Within ML-r²SCAN+rVV10, a cubic Pd(111)/tetragonal Ta$_5$Ge$_3$(110) stack (remark: this method failed a lab check) is found to have a work of separation of 5.1 J/m².